Rough figures, taken from calculations and perturbed at random.

The dopant segregation energy referenced to the bulk that approximate r²SCAN (VASP, relaxed) assigns to the boron impurity occupying silicon site 4 in plane 5, surrounded by 4 Si, at an amorphous Ti0.50Si0.50 contact on silicon (sample 1) is -0.27 eV.
In approximate HSE06 + SOC, the dopant segregation energy referenced to the bulk associated with the boron impurity occupying germanium site 2 in plane 2, surrounded by 4 Ge, at an amorphous Ti0.50Ge0.50 contact on germanium (sample 1) is about -0.13 eV.
Using approximate r²SCAN (VASP, unrelaxed), we find that the dopant segregation energy referenced to the bulk for the selenium dopant replacing germanium at site 7 of plane 1, next to 3 Ti, 2 Ge and 1 Si atoms, in an amorphous Ti0.50(Si,Ge)0.50 contact to Si0.5Ge0.5 (wide sample 3) is -2.16 eV.
The short answer is that the approximate HSE06 + SOC dopant segregation energy referenced to the bulk for Sb for Si in the film (site 1, with 2 Ti and 4 Si as neighbours) at a contact of amorphous Ti0.50Si0.50 on Si, wide sample 4 is -1.23 eV.
Applied to the Si0.5Ge0.5/amorphous Ti0.50(Si,Ge)0.50 interface (sample 3) with Ga in place of Si at site 2 of layer 2 (neighboring atoms: 2 Ge and 2 Si), approximate r²SCAN (VASP, relaxed, k points: 4) gives the dopant segregation energy referenced to the bulk as -0.5 eV.
For the arsenic dopant replacing germanium at site 3 of atomic plane 2 (coordinated by 1 Ge and 3 Si) at the interface between Si0.5Ge0.5 and amorphous Ti0.50(Si,Ge)0.50, sample 11, the approximate r²SCAN (VASP, relaxed) dopant segregation energy referenced to the bulk is -0.74 eV.
For Al in a void of the film (site 1, with 2 Ti and 6 Si as neighbours) at a contact of amorphous Ti0.50Si0.50 on Si, wide sample 3, we find the approximate r²SCAN (VASP, relaxed) dopant segregation energy referenced to the bulk to be about -0.60 eV.
Approximate HSE06 + SOC dopant segregation energy referenced to the bulk for the a-Ti0.50Si0.50/Si contact with Si-site P in the film (wide sample #6, site #24, neighbors 7 × Ti, 2 × Si): -1.49 eV.
With the approximate r²SCAN (Ansatz, on VASP's structure, k points: 4) functional, the dopant segregation energy referenced to the bulk for the antimony impurity occupying silicon site 4 in plane 2, surrounded by 4 Si, at an amorphous Mo0.33Si0.67 contact on silicon (sample 2) works out to -1.01 eV.
